Values estimated by a neural network for real and hypothetical materials (not simulated directly).

With ML-HSE06+SOC, we obtain for the In0.4375Al0.5625As0.8125Sb0.1875/In0.25Ga0.75Sb heterojunction on a (001) In0.125Al0.875Sb substrate (remark: this method failed a lab check) a valence band offset Ev(In0.4375Al0.5625As0.8125Sb0.1875) − Ev(In0.25Ga0.75Sb) of -0.50 eV.
Calculations on a scandium interstitial in monoclinic scandium niobate (ScNbO4) [#12] with ML-r2SCAN with HSE06 band edges (remark: further charges may be stable) yield a transition level ε(+/0) measured from the VBM of 4.41 eV.